BaYb4Zn (space group P4/mmm) by ML-r²SCAN -> plasma energy 2.10 eV
intermetallic InAu2 (space group Pbam), Au–In exchange defect, charge: 0 by ML-r2SCAN+rVV10 -> formation energy of a pair of neighbouring anti-site defects 0.64 eV
Mg0.0625Zn0.9375O/In0.125Al0.625Ga0.25N on GaN(0001) by ML-HSE06 + SOC (remark: this method failed a lab check) -> valence-band edge of Mg0.0625Zn0.9375O above that of In0.125Al0.625Ga0.25N 0.32 eV
Pb(111) coating on LaOCl(001) (matlockite type) by ML-r2SCAN+rVV10 with HSE06 band edges -> barrier height Φ_Bn 1.47 eV
a-HfO2 covered by crystalline Mn3Tl by ML-r²SCAN (remark: a learned potential made the glass) -> unrelaxed work of separation 1.24 J/m²
In0.5625Al0.0625Ga0.375As/Hg0.375Mg0.625S on GaAs(001) by ML-HSE06 + SOC (remark: this method failed a lab check) -> valence-band edge of In0.5625Al0.0625Ga0.375As above that of Hg0.375Mg0.625S 1.62 eV
ZrPt3 on AlN(10-10) by ML-r2SCAN with HSE06 band edges (remark: this method failed a lab check) -> barrier height Φ_Bn 2.98 eV
C14H19NO (space group P21) by ML-r2SCAN+rVV10 -> hole effective mass m_h* 10.5 m_e
Fm-3m PbSe(111) on P63/mmc CuAlO2(10-10) by ML-r2SCAN+rVV10 (remark: this method failed a lab check) -> ideal work of separation 0.34 J/m²
amorphous 26.9Ta2O5-50.7HfO2-22.4Al2O3 (mol%) by ML-r²SCAN (remark: a learned potential made the glass) -> static relative permittivity ε_r 15.3
Au4Ru3Hf3Ce3N4 (space group P4/nmm) by ML-r²SCAN -> G-modulus 70 GPa
Zr (space group P63/mmc), dilute Pd impurity by ML-r²SCAN -> ΔH_sol (elemental solute reference) -0.47 eV
a-Ti2Y2O7/InAlAs2 interface by ML-r2SCAN with hybrid band edges (remark: a learned potential made the glass; this method failed a lab check) -> conduction-band edge of Ti2Y2O7 above that of InAlAs2 1.08 eV
Y4GaSnO8 (space group P21/c) by ML-r2SCAN+rVV10 -> estimated electronic band gap 0.28 eV
3C-Ag, dilute Al impurity by ML-r²SCAN -> ΔH_sol (elemental solute reference) -0.16 eV
Ra2ScY (space group Cmcm) by ML-r2SCAN+rVV10 -> estimated electronic band gap 0.00 eV
Al2Sn5Sb5Au8(111) surface (space group Cmm2) by ML-PBEsol -> work function φ 4.54 eV
CsGa3Se2O6F6 (space group P63mc) by ML-r²SCAN (remark: without LO-TO splitting) -> highest phonon wavenumber at q = 0 (without LO–TO splitting) 874 cm-1
Cs4Mn3AsF15 (space group P21/m) by ML-r2SCAN+U -> K_0 25.9 GPa
SrCa2Se3 (space group P-3m1), F on Se's site, in the growth that favours it most by ML-r2SCAN+rVV10 with HSE06 band edges (remark: further charges may be stable) -> formation energy with the Fermi level at midgap -0.07 eV
SrCa3S4 (strontium calcium sulfide) (space group Cmmm) by ML-r²SCAN -> G-modulus 40.9 GPa
amorphous Al0.73Sr0.22Si0.05O0.202N0.809 by ML-r2SCAN+rVV10 (remark: a learned potential made the glass) -> mass density 3.51 g/cm³
interface of ZnCdSe (Zn fraction 0.4375) with CdSSe (Se fraction 0.875) on GaAs0.5P0.5(001) by ML-HSE06 + SOC (remark: this method failed a lab check) -> valence-band edge of Zn0.4375Cd0.5625Se above that of CdS0.125Se0.875 -0.02 eV
Pt3Ga on AlSb(001) by ML-r2SCAN with HSE06 band edges (remark: this method failed a lab check) -> barrier height Φ_Bn 1.04 eV